formula	symmetry	system	functional	remark	result
CuLaTl2	Cmcm	-	ML-r2SCAN	-	E_f -0.31 eV atom⁻¹
amorphous Si33Mg32Al22La13 oxide	-	-	ML-r2SCAN	a learned potential made the glass	form. energy -3.10 eV atom⁻¹
alarsite (aluminum orthoarsenate)	-	Mg_{Al} center, at the chemical potential limit most favorable to the defect	ML-r2SCAN with HSE06 band edges	further charges may be stable	energy of defect formation with the Fermi level at the gap centre 1.41 eV
In0.25Ga0.75N/In0.25Al0.625Ga0.125N interface grown on GaN(0001)	-	-	ML-HSE06 + SOC	this method failed a lab check	barrier height for holes going from In0.25Ga0.75N to In0.25Al0.625Ga0.125N 0.40 eV